A fitted model's guesses for materials that may not exist (not first-principles results):

When Cr (110)/ZrO2-ended BaZrO3 (001) is calculated with ML-r²SCAN+rVV10 (remark: this method failed a lab check), the effective work of adhesion min(W_sep, 2γ_metal) is 1.59 J m⁻². We ran ML-r²SCAN+rVV10 on Co (0001)/Ca-ended CaSnO3 (010) (remark: this method failed a lab check) and found that its effective work of adhesion min(W_sep, 2γ_metal) is 1.17 J m⁻². We ran ML-r²SCAN+rVV10 on Pb (111)/PtCoO2 (01−12) (remark: this method failed a lab check) and found that its effective work of adhesion min(W_sep, 2γ_metal) is 0.93 J m⁻². We ran ML-r²SCAN+rVV10 on Ir (111)/VSi-ended V3Si (001) (remark: this method failed a lab check) and found that its effective work of adhesion min(W_sep, 2γ_metal) is 5.3 J m⁻². We ran ML-r²SCAN+rVV10 on Cu3Au (111)/NaTaO3 (001) (remark: this method failed a lab check) and found that its effective work of adhesion min(W_sep, 2γ_metal) is 0.75 J m⁻². When Re(0001) on KCl(110) (rock salt structure) is calculated with ML-r²SCAN+rVV10 (remark: this method failed a lab check), the effective work of adhesion min(W_sep, 2γ_metal) is 0.52 J m⁻². We ran ML-r²SCAN+rVV10 on Zn (0001)/Si-ended CoSi (111) (remark: this method failed a lab check) and found that its effective work of adhesion min(W_sep, 2γ_metal) is 1.13 J m⁻². When Au (111)/ZrC (110) is calculated with ML-r²SCAN+rVV10 (remark: this method failed a lab check), the effective work of adhesion min(W_sep, 2γ_metal) is 2.41 J m⁻². We ran ML-r²SCAN+rVV10 on Li(110) on ZrO2(110) (polar orthorhombic hafnia structure) (remark: this method failed a lab check) and found that its effective work of adhesion min(W_sep, 2γ_metal) is 1.14 J m⁻². We ran ML-r²SCAN+rVV10 on Mg(0001) on YB2(10−11) (aluminium diboride structure) (remark: this method failed a lab check) and found that its effective work of adhesion min(W_sep, 2γ_metal) is 1.33 J m⁻². When Bi (0001)/ZrN (110) is calculated with ML-r²SCAN+rVV10 (remark: this method failed a lab check), the effective work of adhesion min(W_sep, 2γ_metal) is 0.61 J m⁻². We ran ML-r²SCAN+rVV10 on Cu3Au (111)/B-ended VB2 (0001) (remark: this method failed a lab check) and found that its effective work of adhesion min(W_sep, 2γ_metal) is 3.14 J m⁻². When NiAl (110)/V-ended SrVO3 (001) is calculated with ML-r²SCAN+rVV10 (remark: this method failed a lab check), the effective work of adhesion min(W_sep, 2γ_metal) is 1.57 J m⁻². We ran ML-r²SCAN+rVV10 on W(110) on MoB2(01−12) (rhombohedral MoB2 structure) (remark: this method failed a lab check) and found that its effective work of adhesion min(W_sep, 2γ_metal) is 4.68 J m⁻². When Ce(111) on TaB(111) (CrB structure) is calculated with ML-r²SCAN+rVV10 (remark: this method failed a lab check), the effective work of adhesion min(W_sep, 2γ_metal) is 2.94 J m⁻². We ran ML-r²SCAN+rVV10 on TiN(001) on Al-ended V2AlC(0001) (211 MAX structure) (remark: this method failed a lab check) and found that its effective work of adhesion min(W_sep, 2γ_metal) is 1.61 J m⁻².